Machine-learning estimates, not calculations

ML-r2SCAN+rVV10 predicts that tetragonal TbPO4(110) covered by hexagonal TaB2(10-11) (remark: this method failed a lab check: work of separation) has a work of separation of 0.85 J/m².

ML-r2SCAN+rVV10 gives tetragonal CoGa3(111) covered by cubic Cu3Au(111) a work of separation of 2.28 J/m².

ML-r2SCAN+rVV10 predicts that tetragonal AlInAs2(112) [zincblende (110)] covered by tetragonal NbP(001) (remark: this method failed a lab check: work of separation) has a work of separation of 2.72 J/m².

ML-r2SCAN+rVV10 gives cubic GeTe(110) covered by cubic SrS(100) a work of separation of 0.39 J/m².

ML-r2SCAN+rVV10 predicts that tetragonal BaTe3(100) covered by hexagonal Sc5Ge3(10-10) (remark: this method failed a lab check: work of separation) has a work of separation of 2.3 J/m².

ML-r2SCAN+rVV10 gives hexagonal MoTe2(0001) covered by cubic ErSb(100) (remark: this method failed a lab check: work of separation) a work of separation of 0.45 J/m².

ML-r2SCAN+rVV10 gives cubic Si(111) covered by hexagonal Ti(10-11) (remark: this method failed a lab check: work of separation) a work of separation of 3.81 J/m².

ML-r2SCAN+rVV10 predicts that orthorhombic FeP2(010) covered by orthorhombic IrSi(011) (remark: this method failed a lab check: work of separation) has a work of separation of 2.44 J/m².

ML-r2SCAN+rVV10 gives rhombohedral BiI3(01-12) covered by cubic Ir2P(110) (remark: this method failed a lab check: work of separation) a work of separation of 1.07 J/m².

ML-r2SCAN+rVV10 gives monoclinic Li3TaO4(001) covered by orthorhombic Ba2PdF6(100) a work of separation of 1.04 J/m².

ML-r2SCAN+rVV10 gives Fm-3m TiC(100) on I41md NbP(001) a work of separation of 3.28 J/m².

ML-r2SCAN+rVV10 gives P4/mmm CuAu(001) on Cmcm TiSi2(010) a work of separation of 3.6 J/m².

ML-r2SCAN+rVV10 predicts that orthorhombic PdSe2(001) covered by TiSi2(001) (Fddd) (remark: this method failed a lab check: work of separation) has a work of separation of 1.56 J/m².

ML-r2SCAN+rVV10 predicts that trigonal CuScS2(11-20) covered by tetragonal CrO2(110) (remark: this method failed a lab check: work of separation) has a work of separation of 1.6 J/m².

ML-r2SCAN+rVV10 gives cubic Rh2P(110) covered by cubic Cu(111) a work of separation of 2.91 J/m².

ML-r2SCAN+rVV10 gives tetragonal AgYTe2(100) covered by cubic LiTl(110) (remark: this method failed a lab check: work of separation) a work of separation of 0.8 J/m².

ML-r2SCAN+rVV10 predicts that tetragonal BaS3(001) covered by cubic Nb(100) (remark: this method failed a lab check: work of separation) has a work of separation of 3.94 J/m².

ML-r2SCAN+rVV10 gives cubic CsH(100) covered by cubic NbO(100) (remark: this method failed a lab check: work of separation) a work of separation of 0.84 J/m².

ML-r2SCAN+rVV10 predicts that tetragonal BaWO4(101) covered by cubic CoAl(110) (remark: this method failed a lab check: work of separation) has a work of separation of 0.43 J/m².

ML-r2SCAN+rVV10 gives Sb(0001) on TiSi2(010) (C49 structure) (remark: this method has passed no lab check, and failed one on pairs that react) a work of separation of 0.96 J/m².

ML-r2SCAN+rVV10 predicts that tetragonal SrO2(001) covered by hexagonal NbSe2(0001) (remark: this method failed a lab check: work of separation) has a work of separation of 0.4 J/m².

ML-r2SCAN+rVV10 gives cubic LuIr2(100) covered by cubic YPt2(110) a work of separation of 3.46 J/m².

ML-r2SCAN+rVV10 predicts that rhombohedral KHoS2(10-14) covered by hexagonal SrAgP(10-10) has a work of separation of 0.76 J/m².

ML-r2SCAN+rVV10 gives tetragonal CaHCl(001) covered by monoclinic Sr2B2O5(001) a work of separation of 0.27 J/m².